# Surrogate-model predictions for possibly hypothetical materials

Calculations on the Bi(0001)/Sc2Si2O7(110) interface with ML-r2SCAN+rVV10 with HSE06 band edges yield an electron Schottky barrier of 2.08 eV.